Surrogate-model predictions

When a complex of a vacancy on the Ga sublattice and a substitutional Se impurity at the O site in monoclinic gallium oxide is calculated with ML-DFT-HSE06 (remark: shallow levels aren't counted), the (5+/4+) transition level above the valence band is 1.09 eV.
We ran estimated DFT-HSE06 on Lu on Hf's site next to interstitial Fe in HfO2 (space group Pca21) (remark: shallow levels aren't counted) and found that its (3+/2+) triple donor level above the valence band is 1.17 eV.